Surrogate-model predictions

surrogate r2SCAN+rVV10 predicts that CoAl(110) on top of MoSi-terminated Mo₃Si(001) (remark: this method has passed no lab check, and failed one on pairs that react) has a reversible work per unit area to separate the interface into two free surfaces of 4.06 J/m^2. surrogate r2SCAN+rVV10 predicts that a film of Al(100) [Fm3̄m] on NiAl(110) [Pm3̄m] has a work per unit area to separate the interface into two free surfaces of 2.85 J/m^2.